Ag2SiTe3 in Cmc2_1, Ag hopping between interstitial positions, ion charge: 1, path: the easiest | ML-HSE06 on a learned potential's paths | migration barrier 0.14 eV
Tl6SeO6 in R-3, (11-20) facet, from the bulk band edges | ML-r2SCAN meta-GGA | IP 4.84 eV
Zn–Zr–Si–O glass (16.3 at.% Zn, 15.9 at.% Zr, 6.6 at.% Si and 61.2 at.% O) | ML-r²SCAN+rVV10 (remark: a learned potential made the glass) | mass density ρm 4.95 g/cm^3
K2InPuO6 in Fm-3m, V_In^0, In-rich | ML-r2SCAN meta-GGA | formation enthalpy 8.20 eV
Na12Li3CuMg4Mo12O48 in R-3 | ML-DFT (PBEsol) | modulus of rigidity (G) 26.3 GPa
RbSmSiS4 in P212121 | ML-HSE06 hybrid DFT | electronic contribution to the dielectric constant 4.22
AlxGa1−xAs (x = 0.6875)/In0.0625Al0.3125Ga0.625As heterojunction grown on GaAs(110) | ML-HSE06+SOC (remark: this method failed a lab check) | conduction-band offset (In0.0625Al0.3125Ga0.625As minus Al0.6875Ga0.3125As) -0.06 eV
Au in R-3m, isolated In solute atom | ML-r²SCAN+rVV10 | dissolution energy from the elemental solute -0.47 eV
LuVO4 in I4_1/amd, N_O | ML-r²SCAN with HSE06 band edges (remark: further charges may be stable) | acceptor ionization energy (-/0) 2.27 eV
Ti3O5(SeO3) in P1, (2 -1 1) facet | ML-r²SCAN+U | surface energy σ 0.73 J m⁻²
GaAs1−xPx (x = 0.9375)/Al0.8125Ga0.1875As0.1875P0.8125 heterojunction grown on GaP(001) | ML-HSE06+SOC (remark: this method failed a lab check) | valence-band offset (GaAs0.0625P0.9375 minus Al0.8125Ga0.1875As0.1875P0.8125) 0.37 eV
Ti contact to 4H-SiC(0001) | ML-r²SCAN with HSE06 band edges (remark: this method failed a lab check) | Schottky barrier height for electrons 1.22 eV
BaMg6Si2 in P4/mmm, V_Mg^0, Mg-rich | ML-r2SCAN meta-GGA | formation enthalpy 0.79 eV
GeSbTeSe glass (atomic ratio Ge:Sb:Te:Se = 49:14:17:20) | an ML model of a learned potential | ρ_mass 5.14 g/cm^3
Sc2MoO6 in C2/c | ML-r2SCAN meta-GGA | K0 141 GPa
GeTeSeS glass (atomic ratio Ge:Te:Se:S = 24:56:16:4) | ML-r²SCAN with HSE06's shift (remark: a learned potential made the glass; this method failed a lab check) | predicted optical band gap (Tauc) 0.77 eV
amorphous As35S10Se55 | an ML model of a learned potential | ρ_mass 4.03 g/cm^3
Hf2VN4 in P6_3/mmc, v_N^0, N-rich | ML-r2SCAN meta-GGA | formation enthalpy 1.29 eV
LiY3Ga3 in C2/m | ML-r²SCAN+rVV10 | ΔEf -0.64 eV per atom
Rb2MgO2 in I4/mmm | ML-G0W0 with spin-orbit coupling | predicted bandgap energy 4.72 eV
Ag2NaCoF6 in Immm, (1 1 0) facet, from the bulk band edges | ML-r²SCAN+U | IP 6.58 eV
Hf3GeO8 in P-1, Cl_O | ML-HSE06 hybrid DFT (remark: further charges may be stable) | (0/+) thermodynamic transition level above the valence band edge 4.67 eV
Sb(TeSe3)Cl in Pnma, (0 0 1) facet, from the bulk band edges | ML-HSE06 hybrid DFT | IP 6.01 eV
Zr4Sc2NbAg3Rh18 in P4/nmm | ML-r²SCAN, quasi-harmonic to first order | r2SCAN-calculated average linear thermal expansivity at T = 300 K 9.0 ppm/K